Machine-learning estimates, not calculations

When the Br_O-Li_i pair in α-quartz SiO2 in P3221 is calculated with ML-HSE06 (remark: shallow levels aren't counted), the +2/0 level, VBM-referenced is 4.21 eV. When Fe on the Hf site next to N in place of one O atom in monoclinic HfO2 in P21/c is calculated with ML-predicted HSE06 (remark: shallow levels aren't counted), the +3/+2 thermodynamic level (from VBM) is 1.39 eV.